Task: estimate the ML-r2SCAN with hybrid band edges result for amorphous Si0.7Al0.3O0.74N0.74 on 4H-SiC (remark: a learned potential made the glass; this method failed a lab check).
Answer: electron barrier 1.7 eV

Q: What does ML-HSE06 hybrid DFT give for LaBi3N2Cl2O8 (R-3m)?
A: The estimated band gap is 3.5 eV.

Task: estimate the ML-r2SCAN+rVV10 result for single-layer PtS₂ supported on HfTe₂.
Answer: unrelaxed work of separation 0.2 J/m²

Q: What does ML-r2SCAN meta-GGA give for Al₂Rh₃Sc (P4/mmm, no. 123)?
A: The plasma frequency is 4.0 eV.

Task: estimate the ML-r2SCAN meta-GGA result for the La–Ge exchange defect in La₅Ge₄ (C2/m, no. 12) (charge: 0).
Answer: energy to exchange two nearby atoms 3.1 eV

Q: What does ML-r2SCAN+rVV10 give for bilayer CrAgTa₂Se₆ (remark: this method failed a lab check)?
A: The work of separation is 0.36 J/m².

Task: estimate the ML model of a dielectric-dependent hybrid+SOC result for the KNbO₃–Ba₀.₅Ca₀.₅HfO₃ heterointerface (substrate: NaTaO₃(001)) (remark: this method failed a lab check).
Answer: electron barrier from the first layer into the second 2.8 eV

Task: estimate the ML-r2SCAN+rVV10 result for a film of cubic SrMg(111) on hexagonal WC(101̄1) (remark: this method failed a lab check).
Answer: work of separation 2.5 J/m²

Task: estimate the ML-r2SCAN meta-GGA result for TiZn3 on GaSb(001).
Answer: interface energy 0.7 J/m²

Q: What does ML-r2SCAN+rVV10 with HSE06 band edges give for R3m MoS2(0001) on Pn-3m Cu2O(111)?
A: The valence offset (film less substrate) is -0.1 eV.

Q: What does ML-r2SCAN+U give for Ni₂CuInCs₄O₈ (Pnnm, no. 58)?
A: The bulk modulus is 39 GPa.

Task: estimate the ML-r2SCAN+U and HSE06 result for cesium calcium fluoride (CsCaF₃) (R3̄m, no. 166).
Answer: electronic permittivity 2.1